ML estimates for known or invented materials (not calculations)

When rhombohedral AgLaSSe (No. 166) is calculated with ML-r2SCAN meta-GGA, the r2SCAN gap without the coupling is 2.02 eV.
When monoclinic CrLa3S5Y3 (No. 12) is calculated with ML-r2SCAN meta-GGA, the longitudinal sound speed is 5.14 km/s.